# Machine-learning estimates for possibly hypothetical materials

When melt-quenched amorphous La0.67Al0.13Si0.11Ti0.09Ox is calculated with ML-r²SCAN with HSE06's shift (remark: a learned potential made the glass; this method failed a lab check), the estimated E_g (Tauc) is 4.90 eV. We ran ML-r²SCAN+rVV10 on ordered Sn0.75Ge0.25Se2 in P-3m1 and found that its estimated band-gap energy is 0.41 eV. When LiCuMnGeO4 in I-4 is calculated with ML-r²SCAN+U, the shear modulus is 27.3 GPa. When amorphous SiO2/HfO2 with an oxide layer of 50% La and 50% Lu, at 10.9×10¹⁴ cations/cm² is calculated with ML-DFT-r2SCAN (remark: a learned potential made the glass; this method failed a lab check; the HfO2 is largely crystalline), the threshold voltage shift ΔV_th is -0.449 V. When monolayer WSe2 on Ti2CCl2 is calculated with ML-r²SCAN+rVV10 with HSE06 band edges (remark: this method failed a lab check), the electron barrier height is 1.25 eV. When Pa2PdS5Cl4 in R-3m is calculated with ML-DFT-HSE06, the estimated band-gap energy is 1.60 eV. When a (112) slab of PtCu4Au3 in I4/mmm is calculated with ML-DFT-r2SCAN, the ΔE_F* (r2SCAN) is -0.21 eV. When Si8Ge8MoW7 in P-1 is calculated with ML-DFT-r2SCAN, the estimated band-gap energy is 0.00 eV. We ran ML-DFT-r2SCAN on Ca10Mn2P6O27 in P-1 and found that its valence-band hole effective mass is 30.2 m₀. When Sr(IO3)2 (strontium iodate) in P-1 is calculated with ML-DFT-r2SCAN, the electronic dielectric constant is 3.44. When AlAu2F2 in P4/nmm is calculated with ML-DFT-r2SCAN (remark: without LO-TO splitting), the ω_max(Γ) is 539 cm-1. We ran ML-DFT-r2SCAN on Gd2AsSe in P63/mmc and found that its electrical resistivity at 300 K is 31.3 uOhm cm. When Ta2Se in Fmm2 is calculated with ML-DFT-HSE06, the estimated band-gap energy is 0.00 eV. When the Al0.1875In0.8125As–Al0.25In0.75P heterointerface, pseudomorphic on GaAs(110) is calculated with ML-HSE06+SOC (remark: this method failed a lab check), the conduction band lineup (In0.75Al0.25P measured from In0.8125Al0.1875As) is 0.50 eV. When the BaGe0.25Hf0.75O3–PbHfO3 heterointerface, pseudomorphic on SrHfO3(001) is calculated with an ML model of a dielectric-dependent hybrid+SOC (remark: this method failed a lab check), the valence band lineup (BaHf0.75Ge0.25O3 measured from PbHfO3) is -1.10 eV. When TaC(100) grown on RuAl2(111) is calculated with ML-r²SCAN+rVV10 (remark: this method failed a lab check), the interfacial work of separation is 2.16 J m⁻².